Estimates, from a fitted model

# ML-estimated lattice thermal conductivity κ_L [W/(m K)]; ML-estimated atomic volume [Å³]; ML-estimated Debye characteristic temperature [K]; ML-estimated tensile modulus [GPa]
Rb3Ce3MnTe7 is 0.9 38 149 33
AgCdInSe3 is 0.8 28 168 39
CeTa0.8Co1.7As1.2 is 5.9 16.8 299 180
ZrP3 is 9 17.1 465 160
La2.8Y0.2Ag0.82SnS7 is 1.1 24 265 74
CaCo10Mo2 is 7.9 12.8 415 210
Hf3.05Fe1.95P is 10 16.0 336 220
Tb3AgSnS7 (P63, No. 173) is 1.2 22 265 80
YbBe2Sb2 is 6.5 21 260 80
La4SnTe7 is 1.0 32 207 69
K2Se2As is 0.62 32 173 22
Ca0.376Ba0.564Fe4Sb12.07 is 1.6 23 292 120
Cd3Ge is 1.1 21 167 39
CeFe4Sb1.32Bi10.68 is 1.0 25 173 75
GaS0.85Te0.15 is 6.5 23 240 52
Zr5ZnSe (P4/mmm) is 3.7 21 275 130
GaSb2Cu is 7.0 24 238 70
Zn3Fe2Sn2 is 1.9 16.3 292 120
AgRhTe2 is 1.2 22 175 59
B0.99In0.01P is 240 11.9 925 350
Na5CuAs2 is 1.1 24 281 39
SrFe0.96Ga3.04O7 (Pmn21, No. 31) is 2.7 13.3 399 100
CsSmSrS3 is 2.2 30 243 61
SrCo2N2 is 10 13.9 360 130